C10H10ClVO4 [P2_1/m, monoclinic] by ML-r2SCAN+rVV10 shifted to the HSE06 gap -> predicted onset above band gap 0.046 eV
Ag1 Al1 F6 Zn1 [Cc, monoclinic] by ML-r2SCAN+U shifted to the HSE06 gap -> predicted onset above band gap 0.839 eV
Bi1 In2 S6 Sc1 [P2_1/m, monoclinic] by ML-r2SCAN shifted to the HSE06 gap with spin–orbit coupling -> predicted onset above band gap 0.183 eV
O8 Sc3 Si1 Tl1 [Pbcn, orthorhombic] by ML-r2SCAN+U shifted to the HSE06 gap -> predicted onset above band gap 0.303 eV
Cl3 K1 O3 Sb1 Ta1 [C2/c, monoclinic] by ML-r2SCAN shifted to the HSE06 gap -> predicted onset above band gap 0.169 eV
LiMn2CrF8 [P-31c] by ML-r2SCAN+U shifted to the HSE06 gap -> predicted onset above band gap 0.149 eV
Br6 Na2 Re1 [R-3, rhombohedral] by ML-r2SCAN+rVV10 shifted to the HSE06 gap -> predicted onset above band gap 0.155 eV
MgNbF7 [P42/n] by ML-r2SCAN shifted to the HSE06 gap -> predicted onset above band gap 0.097 eV
C11 Rb10 S5 [P2_1, monoclinic] by ML-r2SCAN+rVV10 shifted to the HSE06 gap -> predicted onset above band gap 0.078 eV
Cs2 F4 Mo1 O2 [Cmc2_1, orthorhombic] by ML-r2SCAN shifted to the HSE06 gap -> predicted onset above band gap 0.122 eV
YbHP4O12 [P-1] by ML-r2SCAN shifted to the HSE06 gap -> predicted onset above band gap 0.177 eV
RbNb(HPO3)2 [Cmc21] by ML-r2SCAN+U shifted to the HSE06 gap -> predicted onset above band gap 0.137 eV